At the ML-r2SCAN level, Ir$_3$Co$_3$Mo$_2$ (Pm) shows a plasma frequency ω$_p$ of 2.79 eV.
At the ML-r2SCAN level, Al$_8$Zn$_2$Cr (C2/m) shows a plasma frequency ω$_p$ of 5.15 eV.
According to ML-r2SCAN, GaCuPdLa (R3m) has a plasma frequency ω$_p$ of 4.91 eV.
At the ML-r2SCAN level, Ce2NiC2 (Pnma) shows a plasma frequency ω$_p$ of 1.39 eV.